Surrogate-model predictions

ML-predicted HSE06 predicts that the first-neighbour pair formed by an extra Mn atom between lattice sites and substitutional Ca on the Hf site in monoclinic HfO2 (remark: shallow levels aren't counted) has a transition level above valence band (+1/0) of 2.54 eV.